Machine-learning estimates, not calculations

Compound, Functional, Remark, W_sep [J m⁻²]
film of InSe (0001) [P6₃/mmc] on Li₃Sb (111), ML-r²SCAN+rVV10, -, 0.4
film of BaS₃ (100) on InP (111)A, ML-r²SCAN+rVV10, -, 1.2
film of Y₂C (0001) on InSiTe₃ (0001), ML-r²SCAN+rVV10, this method failed a lab check: work of separation, 1.9
film of RbTbSe₂ (101̄4) on LaLuO₃ (111), ML-r²SCAN+rVV10, -, 1
film of HoTe (100) on Mg (0001), ML-r²SCAN+rVV10, -, 0.9
film of NiSb (101̄0) on ZrRu (110), ML-r²SCAN+rVV10, -, 2.7
film of Bi₂Ru₂O₇ (111) on ScS (100), ML-r²SCAN+rVV10, -, 3.2
film of cubic GeTe (100) on MgSe₂ (100), ML-r²SCAN+rVV10, -, 0.4
film of ScPt (111) on Ti₂C (111), ML-r²SCAN+rVV10, -, 3.8
film of Os (0001) on Sr₃Sn₂O₇ (100), ML-r²SCAN+rVV10, this method failed a lab check: work of separation, 0.9
I4/mcm V5Si3(100) on I4/mmm Ba2ZrO4(001), ML-r²SCAN+rVV10, this method failed a lab check: work of separation, 1.5
film of TiB₂ (101̄1) on tetragonal HfO₂ (100), ML-r²SCAN+rVV10, this method failed a lab check: work of separation, 1.7
film of Tc (101̄1) on Y₄C₅ (010), ML-r²SCAN+rVV10, -, 4.1
film of Ti₂GaN (101̄1) on Mg (0001), ML-r²SCAN+rVV10, -, 1.9
film of In (110) on Cu₃TaS₄ (100), ML-r²SCAN+rVV10, this method failed a lab check: work of separation, 0.8
P6/mmm AlB2(0001) on Pnma CaTiO3(010), ML-r²SCAN+rVV10, this method failed a lab check: work of separation, 1.4
film of MgBr₂ (0001) on LiC (101), ML-r²SCAN+rVV10, -, 0.2
film of La₂Pd₂O₅ (110) on GaPO₄ (101̄0), ML-r²SCAN+rVV10, -, 1.1
film of Ti₂GaN (0001) on MoO₃ (100), ML-r²SCAN+rVV10, this method failed a lab check: work of separation, 4.8
film of Zr₅Ge₃ (101̄0) on HoAs (100), ML-r²SCAN+rVV10, -, 2.2
Sr (111)/YB-terminated YB₂ (112̄1) stack, ML-r²SCAN+rVV10, "this method has passed no lab check, and failed one on pairs that react", 1.6
I4/mcm TlInTe2(110) on P63/mmc LaSeF(10-12), ML-r²SCAN+rVV10, -, 0.8
Pm-3m AuZn(100) on Cmcm YGe(111), ML-r²SCAN+rVV10, -, 2.1
film of MgO (100) on AlTaO₄ (010), ML-r²SCAN+rVV10, -, 1.1